Q: What does ML-r2SCAN with hybrid band edges give for amorphous Ta0.6La0.4O2.1 on GaN (remark: a learned potential made the glass; this method failed a lab check)?
A: The conduction band offset (Ta0.6La0.4O2.1 relative to GaN) is 1.69 eV.

Q: What does ML-r²SCAN give for a (201)-oriented surface of Pd5Cu2Si (Pbam)?
A: The work function φ is 4.89 eV.

Task: estimate the ML-r²SCAN result for Fe2Ag5Pt4 (P2/m).
Answer: estimated energy band gap 0.00 eV

Task: estimate the ML-HSE06 result for NaLi2Mg6Ga3S12 (P1).
Answer: estimated energy band gap 4.20 eV

Q: What does ML-r²SCAN give for the (110) surface of Ba2BiTaO6 (Fm-3m)?
A: The E_vac − E_VBM is 5.45 eV.

Task: estimate the ML-r2SCAN+rVV10 result for the zirconium carbide (100)/ML WSSe (S side down) contact.
Answer: rigid work of separation 0.54 J/m^2

Task: estimate the ML-r2SCAN+U result for VSi2O7 (P-1).
Answer: estimated energy band gap 2.01 eV

Q: What does ML-r2SCAN+rVV10 with HSE06 band edges give for monolayer PdSe2 on Al(100) (remark: this method failed a lab check)?
A: The ΦBn is 1.07 eV.

Q: What does ML-r²SCAN give for a (100)-oriented surface of C15 CeOs2?
A: The surface formation energy is 2.06 J/m^2.

Q: What does ML-r2SCAN+rVV10 with HSE06 band edges give for a MnGa (001) contact on calcium sulfide (100) (remark: this method failed a lab check)?
A: The ΦBn is 0.56 eV.

Q: What does ML-r²SCAN give for amorphous Al0.55Zr0.28Hf0.17O1.455N0.18 (remark: a learned potential made the glass)?
A: The static relative permittivity is 15.3.

Q: What does ML-r²SCAN give for sodium in aluminum at 900 K?
A: The ΔG_seg at grain boundaries is -0.76 eV.